orthorhombic AgMnGeSb4 in Imma, no. 74 by ML-r2SCAN => zero-point vibrational energy 21.4 meV per atom
ZnPtTeO6 in P-31c by ML-r2SCAN => zero-point vibrational energy 73.8 meV per atom
C4H9NaO7 in P-1 by ML-r2SCAN => zero-point vibrational energy 198 meV per atom
monoclinic CdLa2OsO6 in P2_1/c, no. 14 by ML-r2SCAN => zero-point vibrational energy 52.7 meV per atom
SrIn2Se2S2 in Cccm by ML-r2SCAN+rVV10 => zero-point vibrational energy 28.7 meV per atom
orthorhombic NiRhO4 in Cmmm, no. 65 by ML-r2SCAN+U => zero-point vibrational energy 72.6 meV per atom
MnCoInO6 in P-31c by ML-r2SCAN+U => zero-point vibrational energy 76 meV per atom
tetragonal Mg6CdZnO8 in P4mm, no. 99 by ML-r2SCAN => zero-point vibrational energy 65.6 meV per atom